About these data: all values are estimated by a machine-learned model of the named method and are neither calculated nor measured. Some random noise has been added.

As for the NiAl(110)/WB(112) (α-MoB structure) boundary decorated with a sheet density of 1.3e15 S atoms per cm² (remark: not checked against measurements), the impurity-modified work of separation with ML-estimated r2SCAN comes out at about 1.7 J/m².
Applied to an interface holding B at 1/2 monolayer coverage between Ag(111) and Ca-ended CaSnO3(010) (orthorhombic perovskite structure) (remark: not checked against measurements), ML-estimated r2SCAN gives the relaxed work of adhesion as about 1.4 J/m².
Next is an interface holding 5.5 atoms/nm² of B between Cr(110) and KCl(110) (rock salt structure) (remark: not checked against measurements), where ML-estimated r2SCAN puts the relaxed separation energy per unit area at about 0.4 J/m².
For the Rh(001)/SiO2(0001) (quartz structure) boundary decorated with 12.6 atoms/nm² of S (remark: this method failed a lab check: a work of adhesion's change between two substrates), the work of separation at the ML-estimated r2SCAN+rVV10 level of theory is 0.29 J/m2.
Next is the TiN(001)/MgO(110) (rock salt structure) stack with Cl at a coverage of 0.38 ML between the layers (remark: this method failed a lab check: a work of adhesion's change between two substrates), where ML-estimated r2SCAN+rVV10 puts the work of separation (relaxed separated slabs minus the joined interface, per unit area, with the impurity on its preferred side) at 0.80 J/m2.
This section concerns the Sn(100)/β-silicon nitride-type Si3N4(0001) interface after the addition of 12.0 P atoms per square nanometre (remark: not checked against measurements), whose work of adhesion (energy per area to part the interface into relaxed surfaces, leaving the impurity where the energy is lower) in ML-estimated r2SCAN is 0.56 J/m2.
For the interface between Na(110) and rhombohedral perovskite-type LaAlO3(11-20) containing 3.7 atoms/nm² of N (remark: not checked against measurements), we find the ML-estimated r2SCAN interfacial work of separation (both surfaces relaxed, impurity retained by the one that binds it more strongly) to be about 1.14 J/m².
The work of separation (relaxed, with the impurity staying on whichever surface gives the lower energy) obtained with ML-estimated r2SCAN for a film of TiAl(101) on tetragonal zirconia-type HfO2(101) with F at 5.6 atoms per nm² at the interface (remark: not checked against measurements) is 0.9 J/m².
